Output of a DFT surrogate for known or invented materials (not calculations):

ML-r²SCAN with HSE06 band edges run on TaMoN/aluminum nitride (000-1) stack (remark: this method failed a lab check) finished: φBn = 2.3 eV
ML-r²SCAN+rVV10 run on Fe3Ca [Pmmn] finished: formation energy per atom = 0.2 eV atom⁻¹
ML-r²SCAN run on Sr2SiSnPbO8 [P2_1/c] finished: shear modulus G = 47 GPa
ML-r²SCAN+rVV10 run on Cu6InP3 [P4/mmm] finished: plasma energy = 4.2 eV
ML-r²SCAN run on AuGeP [Amm2] finished: plasma energy = 1.6 eV
ML-r²SCAN run on ScAlSi2O7 [R-3] finished: average LTC at room temperature excluding isotope scattering, from r2SCAN Boltzmann transport calculations = 17 W/(m K)
ML-r²SCAN run on Lu4Ti10V3N8 [Pmmn], (010) face finished: electron work function = 3.1 eV
ML-r²SCAN+rVV10 with HSE06 band edges run on P4/mmm K2PdCl4(001) on Fd-3m Ge(100) finished: valence band discontinuity ΔEv (positive if higher in K2PdCl4) = -2.1 eV
ML-r²SCAN run on TiGa3/gallium arsenide (001) stack finished: areal energy density of the interface = 1.0 J m⁻²
ML-HSE run on K2AgGdHF5 [P3m1] finished: estimated band gap = 4.5 eV
ML-HSE run on K2GeSe3 [P-1], substitutional arsenic on the selenium site (As_Se) (remark: further charges may be stable) finished: E(1+/0) - E_VBM = 0.9 eV
ML-HSE run on Cd4OS3 [Pmn2_1], substitutional indium on the cadmium site (In_Cd) (remark: further charges may be stable) finished: E(1+/0) - E_VBM = 1.8 eV
ML-r²SCAN run on RhIn2Sn [Cmcm], neutral tin vacancy (V_Sn), μ_Sn at the Sn-rich limit finished: energy of formation = 0.8 eV
ML-r²SCAN run on NbRh3 [Cmcm] finished: formation energy per atom = -0.5 eV atom⁻¹
ML-r²SCAN run on Ca8PtGe15O40 [Pm] finished: shear modulus G = 91 GPa
ML-HSE run on AgAlO2 [I-4] finished: estimated band gap = 2.4 eV
ML-r²SCAN run on Pb2GeO4 [P4_2/mbc] finished: electronic contribution to the dielectric constant from r2SCAN = 4.9
ML-r²SCAN+rVV10 run on Tl4Hg2Ge6ICl3 [Pm] finished: formation energy per atom = -0.4 eV atom⁻¹
ML-r²SCAN+rVV10 run on Pb2CdO2ICl [Cm] finished: hole effective mass mp* = 1.2 m_e
ML-r²SCAN+rVV10 run on silver(111) on ilmenite-type magnesium titanate (0001) (remark: this method failed a lab check) finished: W_sep = 0.7 J m⁻²
ML-r²SCAN run on In4Ga2Ag6PtRh2 [P1] finished: formation energy per atom = -0.2 eV atom⁻¹
ML-r²SCAN+rVV10 with HSE06 band edges run on delafossite cuprous chromite (1-102)/cubic rubidium germanium iodide (110) heterointerface finished: valence band discontinuity ΔEv (positive if higher in CuCrO2) = -1.1 eV
ML-r²SCAN run on Ti [P6_3/mmc], single aluminum impurity atom finished: dissolution energy from the elemental solute = -1.0 eV
ML-r²SCAN run on MnCo4Cu3MoAu9 [P4/mmm] finished: estimated band gap = 0.0 eV
ML-r²SCAN run on CuAu3Te4 [C2/m] finished: bulk modulus K = 39 GPa
ML-r²SCAN with HSE06's shift run on a-ITZO (Sn:In:Zn = 74:22:4) (remark: a learned potential made the glass; this method failed a lab check) finished: estimated Tauc gap = 2.1 eV
ML-r²SCAN run on AgTmS2 [P-3m1], (20-21) face finished: surface energy = 0.6 J m⁻²
ML-r²SCAN with hybrid band edges run on amorphous B2Si2O7 on Si (remark: a learned potential made the glass; this method failed a lab check) finished: conduction band discontinuity ΔEc (positive if higher in B2Si2O7) = 3.5 eV
ML-r²SCAN+rVV10 run on molybdenum(110)/1L bismuth oxychloride finished: ideal work of separation (unrelaxed) = 0.9 J m⁻²
ML-r²SCAN run on ScCu2Ga2 [Immm] finished: formation energy per atom = -0.4 eV atom⁻¹
ML-HSE run on a-SiTaAlON (16.6 at.% Si, 15.6 at.% Ta, 2.4 at.% Al, 44.5 at.% O and 20.9 at.% N) (remark: a learned potential made the glass) finished: estimated gap with tail states = 3.4 eV
ML-r²SCAN run on AlCr2Pd9 [R3m], (0001) face finished: F adsorption energy (r2SCAN) = -0.4 eV